Learned estimates of DFT results (not calculations).

BeIn2S4 (Fd-3m) by ML-r2SCAN => transverse acoustic velocity 3.01 km s⁻¹
Ti6Zn3CuMo2Pt (Pmmm) by ML-r2SCAN => density of states at the Fermi level 0.79 per eV per atom
Ru6Fe2Sb (Immm) by ML-r2SCAN => −ε′/ε″ (633 nm) 0.17
CaLaCu10 (P4/nmm) by ML-r2SCAN => −ε′/ε″ (633 nm) 0.93